These calculated values have been blurred a little, so none is exact

With approximate HSE06, we obtain for the 1NN complex of a single Ca atom replacing Al with substitutional S on the N site in wurtzite AlN a binding energy of the 0 complex of 0.45 eV.
Calculations on Ru migration by the interstitial mechanism in BN [P63/mmc] (hexagonal, charge +1, unpaired electrons: 1) with approximate HSE06 (remark: If the spin changes on the way, to 3 unpaired electrons, the barrier in r2SCAN could be as low as 1.15 eV; If the spin changes on the way, to 3 unpaired electrons, the barrier in HSE06 could be as low as 1.23 eV) yield a migration enthalpy (within the (0 0 1) plane) of 1.83 eV.
Calculations on Zr migration by the interstitial mechanism in SiC [F-43m] (3C, charge +4) with approximate r2SCAN (remark: In r2SCAN a form with the displaced host atom further from the guest, or the host further rearranged, lies up to 0.5 eV below the lowest compact form) yield an activation energy for migration (in all three dimensions) of 2.32 eV.
With approximate HSE06, we obtain for a V_Ga vacancy in zinc-blende GaSb a -2/-3 ionization level above the VBM of 1.27 eV.